Estimates for ideal, clean interfaces

Crystal  Method  Remark  Ideal work of separation [J/m²]
Ta-terminated ε-TaN-structured tantalum nitride (0001) covered by palladium (001)  ML-predicted r²SCAN+rVV10  this method has passed no lab check, and failed one on pairs that react  5.83
zinc blende-structured boron nitride (110) covered by cobalt (0001)  ML-predicted r²SCAN+rVV10  this method failed its lab check  2.11